About these data: all values are estimated by a machine-learned model of the named method and are neither calculated nor measured. Some random noise has been added.

Next is substitutional Ge at the buried interface of Sb-covered Si(111) (remark: an idealized interface), where surrogate r2SCAN puts the segregation energy (minimum dopant energy over interface sites minus its energy within the semiconductor) at -0.17 eV.
The minimum segregation energy (interface minus semiconductor interior, at the most favourable site) that surrogate r2SCAN assigns to one Al atom in place of a host Si atom at an interface site in the amorphous Ta0.8Zr0.2O2.4/SiGe3(001) stack (remark: an idealized interface; a learned potential made the glass) is -1.13 eV.
Note that the surrogate r2SCAN dopant segregation energy (best interface site relative to the semiconductor interior, negative if the interface is preferred) for the B_i defect at the plane of contact between PdCu3 and Si(111) (remark: an idealized interface) is -2.5 eV.
Next is the H_i defect placed at the RhO2-on-SiGe(001) interface (remark: an idealized interface), where surrogate r2SCAN puts the segregation energy at about -1.8 eV.
Estimated segregation energy (minimum dopant energy over interface sites minus its energy within the semiconductor) for Se on a host lattice site at the boundary between Ge(001) and a film of Hf5Si3 (remark: an idealized interface) (surrogate r2SCAN): -3.47 eV.
What does surrogate r2SCAN give for the dopant segregation energy (best interface site relative to the semiconductor interior, negative if the interface is preferred) of S occupying one Si site in the interfacial region of TiN (rock salt)/Si(111) (remark: an idealized interface)? -3.0 eV.
System: the N_i defect at the junction of Au and Ge(001) (remark: an idealized interface); functional: surrogate r2SCAN; dopant segregation energy (positive if the dopant prefers the semiconductor interior to every interface site): -0.4 eV.
We consider the O_i defect where V3Si (A15) meets Si(110) (remark: an idealized interface), for which the surrogate r2SCAN energy of segregation (dopant at the optimal interface site minus dopant in the semiconductor) is about 0.31 eV.
The segregation energy (final minus initial energy as the dopant leaves the semiconductor interior for the best interface site) for NiSi2 on Si(110) with a substitutional As atom at the interface (remark: an idealized interface), according to surrogate r2SCAN, is -0.94 eV.
We consider Be on the Ge sublattice at the interface of Ge(001) with an overlayer of Ir2Si (remark: an idealized interface), for which the surrogate r2SCAN interface segregation energy is about -1.0 eV.
Property: minimum segregation energy (interface minus semiconductor interior, at the most favourable site); system: a single Fe interstitial placed at the ScB2-on-Ge(001) interface (remark: an idealized interface); surrogate r2SCAN value: about -3.00 eV.
For reference, the surrogate r2SCAN dopant segregation energy for substitutional Se on the Si site at the boundary between SiGe(110) and a film of ScRh (remark: an idealized interface) is -1.5 eV.
With the surrogate r2SCAN functional, the segregation energy (negative when the best interface site is more stable than a site inside the semiconductor) for the Er5Si3/Ge(111) heterointerface hosting Si occupying one Ge site (remark: an idealized interface) works out to -0.1 eV.
For the interface segregation energy (referenced to the dopant inside the semiconductor, negative if the best interface site attracts it) for a single Te atom replacing Si located at the Si(001)/RhSi boundary (remark: an idealized interface), the surrogate r2SCAN value is -1.9 eV.
Checked the surrogate r2SCAN dopant segregation energy (best interface site relative to the semiconductor interior, negative if the interface is preferred) for N on a host lattice site at an interface site in the Zr2Si/SiGe(110) stack (remark: an idealized interface) and got -3.1 eV.
We report the surrogate r2SCAN dopant segregation energy (best interface site relative to the semiconductor interior, negative if the interface is preferred) for the Gd5Si3 (relaxed from COD 1533596)/Ge(111) interface with an interstitial H atom (remark: an idealized interface) as -1.69 eV.
Turning to Ru at an interstitial site at the buried interface of Ni2Ga3-covered Si(110) (remark: an idealized interface), the surrogate r2SCAN segregation energy (best interface site versus semiconductor bulk, negative values favour pile-up) amounts to -2.29 eV.
Method: surrogate r2SCAN; property: dopant segregation energy (positive if the dopant prefers the semiconductor interior to every interface site); structure: Zn occupying one Si site at the interface that SiGe(110) forms with Ba (bcc) (remark: an idealized interface); value: -1.26 eV.
